Machine-learning estimates (not calculations):

Compound, Space group, Case, Functional, Remark, Result
Sr4Ca2Cd3S9, Fdd2, "Ca migration by the vacancy mechanism, charge: 2, path: the easiest", ML-HSE06 on a learned potential's paths, -, migration barrier 1.6 eV
V3Rh on Si(001), -, -, ML-r2SCAN with HSE06 band edges, this method failed a lab check, n-SBH 0.5 eV
Fr3MgH5, I4/mcm, "(100) surface, from the bulk band edges", ML-HSE06, -, ionization potential 3.5 eV
monoclinic Sr3Ga2P4, C2/c, (110)-oriented surface, ML-r²SCAN, -, specific surface energy 0.7 J/m²